Estimates from a network trained on simulations for known or invented materials:

At the ML-r2SCAN level, Ni$_{2}$IrZn$_{8}$ in Cmmm shows a bulk modulus of 134 GPa.
At the ML-r2SCAN level, CaSnSiO$_{4}$ in P2$_{1}$2$_{1}$2$_{1}$ shows a bulk modulus of 60 GPa.